Calculated results with some random noise added

Q: What does approximate HSE06 give for the (Ge(Al) + Hf(Al)) complex in sapphire (Al2O3)?
A: The charge-state transition level (0/−1) under the CBM is 1.08 eV.

Q: What does approximate HSE06 give for the (Sr(Hf) + Sr(Hf)) complex in monoclinic hafnium zirconium oxide (HfZrO4) (Pc) (ordered mixed crystal) (remark: the host may rearrange around Sr_Hf–Sr_Hf(0))?
A: The E_bind (energy cost of separating the pair) for neutral defects is 1.16 eV.

Q: What does approximate HSE06 give for Sb(i) diffusion in zinc-blende ZnSe (F-43m) (singly positive)?
A: The 3D migration barrier is 0.32 eV.

Task: estimate the approximate HSE06 result for the (Be(Ga) + Li(Ga)) complex in monoclinic Ga2O3.
Answer: E_bind (energy cost of separating the pair) for Fermi level at the conduction band minimum -0.67 eV